Machine-learning estimates, not calculations

ML-estimated DFT (r2SCAN) run on garnet Al5Y3O12, Sb_i migration, charge state -1 finished: migration barrier = 0.63 eV
estimated hybrid DFT (HSE06) run on monoclinic ZrO2, Cl–W complex (Cl_O–W_Zr) finished: binding energy Eb ((Cl_O–W_Zr)^{5+} from Cl_O^{3+} + W_Zr^{2+}, isolated defects minus complex) = -0.9 eV
ML-hybrid DFT (HSE06) run on monoclinic HfO2, Si–Cr complex (Si_O–Cr_i) (remark: shallow levels aren't counted) finished: trap level Et − Ev (+/0) = 3.11 eV
surrogate DFT (r2SCAN) run on ZnTe, Cr_i migration, charge state +1 finished: migration barrier = 0.57 eV
ML-estimated hybrid DFT (HSE06) run on corundum (Al2O3), Na–H complex (Na_Al–H_i) finished: binding energy Eb ((Na_Al–H_i)^{3-} from Na_Al^{2-} + H_i^{-}, isolated defects minus complex) = -0.49 eV
ML-hybrid DFT (HSE06) run on 3C-SiC in F-43m, Ga on Si's site next to interstitial N finished: binding energy Eb ((Ga_Si–N_i)^{0} from Ga_Si^{-} + N_i^{+}, isolated defects minus complex) = 0.85 eV
ML-hybrid DFT (HSE06) run on zinc-blende BN, Ti–vacancy complex (Ti_B–V_N) (remark: shallow levels aren't counted) finished: trap level Et − Ev (−/2−) = 5.33 eV
surrogate hybrid DFT (HSE06) run on ordered Hf0.5Zr0.5O2 in #7, Te–Ti complex (Te_O–Ti_Hf), ordered arrangement of the alloy atoms finished: binding energy Eb (neutral pair from neutral constituents, isolated defects minus complex) = 0.98 eV
ML-predicted hybrid DFT (HSE06) run on zinc-blende GaAs in F-43m, Hf on Ga's site next to Te on As's site finished: binding energy Eb ((Hf_Ga–Te_As)^{0} from Hf_Ga^{+} + Te_As^{+} + 2 e⁻, isolated defects minus complex) = -0.08 eV
ML-estimated DFT (r2SCAN) run on cuprite Cu2O, Zn_i migration, charge state +2 finished: migration barrier = 0.33 eV
ML-hybrid DFT (HSE06) run on molybdenite (MoS2) in #194, C–Na complex (C_S–Na_Mo) finished: binding energy Eb ((C_S–Na_Mo)^{2-} from C_S^{-} + Na_Mo^{-}, isolated defects minus complex) = 0.97 eV
ML-hybrid DFT (HSE06) run on MgO, Ga–Ni complex (Ga_Mg–Ni_Mg) finished: binding energy Eb ((Ga_Mg–Ni_Mg)^{3-} from Ga_Mg^{-} + Ni_Mg^{2-}, isolated defects minus complex) = -0.09 eV
surrogate hybrid DFT (HSE06) run on ZnGaInO4 in #10, Be–vacancy complex (Be_Ga–V_Zn), ordered arrangement of the alloy atoms (remark: shallow levels aren't counted) finished: trap level Et − Ev (2−/3−) = 1.81 eV
surrogate hybrid DFT (HSE06) run on hexagonal La2O3, Y–Cr complex (Y_La–Cr_i) finished: binding energy Eb ((Y_La–Cr_i)^{2-} from Y_La^{-} + Cr_i^{-}, isolated defects minus complex) = 0.34 eV
ML-estimated DFT (r2SCAN) run on zircon-type ZrSiO4, Pd_i migration, charge state 0 finished: migration barrier = 0.3 eV
ML-estimated hybrid DFT (HSE06) run on ZnSe, vacancy–O complex (V_Zn–O_i) finished: binding energy Eb ((V_Zn–O_i)^{-} from V_Zn^{-} + O_i^{0}, isolated defects minus complex) = 0.74 eV
surrogate hybrid DFT (HSE06) run on zinc-blende Si0.5Ge0.5, B–Pd complex (B_Ge–Pd_Si), ordered arrangement of the alloy atoms finished: binding energy Eb (p-type limit, EF = Ev, isolated defects minus complex) = 0.39 eV
ML-estimated hybrid DFT (HSE06) run on monoclinic Ga2O3, Al–Se complex (Al_Ga–Se_O) finished: binding energy Eb (n-type limit, EF = Ec, isolated defects minus complex) = -0.14 eV
estimated hybrid DFT (HSE06) run on InP, Ga–S complex (Ga_In–S_P) finished: binding energy Eb (neutral pair from neutral constituents, isolated defects minus complex) = -0.03 eV
surrogate hybrid DFT (HSE06) run on wurtzite ZnO in P63mc, Si on Zn's site next to Y on Zn's site finished: binding energy Eb (neutral pair from neutral constituents, isolated defects minus complex) = -0.87 eV
surrogate hybrid DFT (HSE06) run on GaN, Co–F complex (Co_i–F_i) (remark: shallow levels aren't counted) finished: trap level Et − Ev (2+/+) = 0.61 eV
estimated hybrid DFT (HSE06) run on beta-Si3N4 in P63/m, Hf on Si's site next to K on Si's site (remark: shallow levels aren't counted) finished: trap level Et − Ev (−/2−) = 2.49 eV
ML-estimated hybrid DFT (HSE06) run on Si, Sb–Na complex (Sb_Si–Na_i) (remark: shallow levels aren't counted) finished: trap level Et − Ev (2+/0) = 0.98 eV
estimated hybrid DFT (HSE06) run on alpha-quartz SiO2, complex formed by Ge at the Si position and vanadium at an interstitial site finished: binding energy Eb (n-type limit, EF = Ec, isolated defects minus complex) = 1.21 eV
estimated hybrid DFT (HSE06) run on Ge, Mg–N complex (Mg_Ge–N_Ge) finished: binding energy Eb (neutral pair from neutral constituents, isolated defects minus complex) = 2.19 eV
estimated hybrid DFT (HSE06) run on alpha-quartz GeO2, Al–Mn complex (Al_Ge–Mn_Ge) (remark: shallow levels aren't counted) finished: trap level Et − Ev (+/0) = 0.82 eV
surrogate hybrid DFT (HSE06) run on rutile SnO2, Mg–Li complex (Mg_Sn–Li_i) finished: binding energy Eb ((Mg_Sn–Li_i)^{+} from Mg_Sn^{0} + Li_i^{+}, isolated defects minus complex) = 0.56 eV
ML-predicted hybrid DFT (HSE06) run on HfSiO4 in I41/amd, Ta on Si's site next to Ti on Hf's site finished: binding energy Eb (p-type limit, EF = Ev, isolated defects minus complex) = 0.18 eV
ML-estimated hybrid DFT (HSE06) run on Si2N2O in #36, Se–Ta complex (Se_O–Ta_Si) finished: binding energy Eb ((Se_O–Ta_Si)^{-} from Se_O^{0} + Ta_Si^{-}, isolated defects minus complex) = 1.14 eV
ML-hybrid DFT (HSE06) run on cubic diamond (C), vacancy–F complex (V_C–F_i) finished: binding energy Eb ((V_C–F_i)^{0} from V_C^{+} + F_i^{-}, isolated defects minus complex) = 5.01 eV
estimated hybrid DFT (HSE06) run on CdTe, Mo_i migration, charge state 0 finished: migration barrier = 0.88 eV
estimated hybrid DFT (HSE06) run on AlN, P–Si complex (P_N–Si_Al) finished: binding energy Eb (neutral pair from neutral constituents, isolated defects minus complex) = 0.43 eV